{"compound": "InSe", "space_group": "C2/m, #12", "system": "substitutional P impurity at the Se site", "method": "ML-r2SCAN+rVV10 with HSE06 band edges", "remark": "further charges may be stable", "(+/0) defect level above the top of the valence band [eV]": 0.20}
{"compound": "Zr2ScIn2Sb5O18", "space_group": "P-1, #2", "method": "ML-r2SCAN+rVV10", "predicted bandgap energy [eV]": 2.39}
{"compound": "Sr3TeB8S16(102) slab", "space_group": "P2, #3", "method": "ML-DFT-r2SCAN", "surface formation energy [J m-2]": 0.32}
{"compound": "Ti3Ni4Bi4", "space_group": "I-42m, #121", "method": "ML-HSEsol", "static relative permittivity": 26.6}
{"compound": "Rb4Na3Tl2Sn3Se12", "space_group": "I-42m, #121", "method": "ML-r2SCAN+rVV10", "predicted bandgap energy [eV]": 0.00}
{"compound": "NbMo2Ga", "space_group": "P42/mmc", "method": "ML-DFT-r2SCAN", "elastic shear modulus [GPa]": 110}
{"compound": "Li7TaO6", "space_group": "R3", "system": "N on O's site", "method": "ML-DFT-HSE06", "remark": "further charges may be stable", "(+/0) defect level above the top of the valence band [eV]": 1.45}
{"compound": "Sr4GeI4", "space_group": "C2/m, #12", "method": "ML-r2SCAN+rVV10", "ΔE_f [eV atom⁻¹]": -1.58}